Q: What does ML-r²SCAN+rVV10 give for amorphous Hf50La39Cu11 oxide (remark: a learned potential made the glass)?
A: The elastic modulus (E) is 106 GPa.